Machine-learning estimates, not calculations

With ML-predicted r2SCAN+rVV10, we obtain for pyrochlore La2Sn2O7(100) grown on cubic Cu3TaS4(100) a work of separation of 1.34 J m⁻².

Calculations on tetragonal W5Si3(110) grown on tetragonal CuGaTe2(110) with ML-predicted r2SCAN+rVV10 (remark: this method failed a lab check: work of separation) yield a work of separation of 2.16 J m⁻².